Task: estimate the ML-DFT (r2SCAN) result for crystalline Bi on amorphous ZrO2 with 2 O/nm² between them (remark: a learned potential made the glass; this method failed a lab check).
Answer: effective work function 4.6 eV

Q: What does ML-DFT (r2SCAN) give for K2ZnHfSeS3 [Cm]?
A: The estimated band gap is 1.4 eV.

Task: estimate the ML model of a dielectric-dependent hybrid with spin–orbit coupling result for the PbHfO3/LaAl0.5Lu0.5O3 heterojunction, coherently strained to (001)-oriented PbHfO3 (remark: this method failed a lab check).
Answer: hole barrier from the first layer into the second 0.6 eV

Q: What does ML-DFT (r2SCAN) give for VTl [Fmmm]?
A: The formation energy is 0.2 eV/atom.

Task: estimate the ML-r2SCAN+rVV10 result for amorphous Si19.5La9.7Al6.9O63.9 (remark: a learned potential made the glass).
Answer: density 3.7 g/cm³

Task: estimate the ML-r2SCAN with HSE06 band edges result for the PtIn2/6H-SiC(0001) interface (remark: this method failed a lab check).
Answer: electron barrier 1.3 eV

Task: estimate the ML-DFT (r2SCAN) result for Sr2NdCu2GaO7 [Ima2].
Answer: electron effective mass 1.0 m_e

Q: What does ML-r2SCAN0 give for Ra(FO3)2·H2O [P2_1/c]?
A: The electronic permittivity is 2.2.

Q: What does ML-DFT (r2SCAN) give for the ZrAs2 (001) surface [P4/nmm]?
A: The adsorption energy of H by r2SCAN is -0.2 eV.

Q: What does ML-r2SCAN+U and HSE06 give for SnNiGeO4 [P-1]?
A: The electronic permittivity is 4.4.

Task: estimate the ML-BEEF-vdW, on RPBE's structures result for the ZnFeNi2 (01-12) surface [R-3m].
Answer: adsorption energy of O by BEEF-vdW -0.2 eV

Q: What does ML-r2SCAN+rVV10 give for amorphous Sn17.5Ba12.5Ga9O61 (remark: a learned potential made the glass)?
A: The density is 5.8 g/cm³.

Q: What does ML-r2SCAN+rVV10 give for Ru11IrO48 [C2]?
A: The hole mass is 21 m_e.

Q: What does ML-HSE06+D3 give for V_{S}^{×} in Ag2MgGeS4 [Pc] (S-rich)?
A: The formation energy is 2.1 eV.

Q: What does ML-DFT (r2SCAN) give for Ba2GaB3Se4 [Pbca]?
A: The electronic permittivity is 6.0.

Task: estimate the ML-r2SCAN+rVV10 with HSE06 band edges result for the rhombohedral RbLuS2(10-11)/hexagonal AlN(10-10) heterojunction, fit 2.
Answer: valence offset (film less substrate) 0.7 eV